Crystal  Symmetry  Method  Predicted bandgap energy [eV]
hexagonal K6Ta3Sb3O24B4  P-62m  ML-HSE06 hybrid DFT  4.48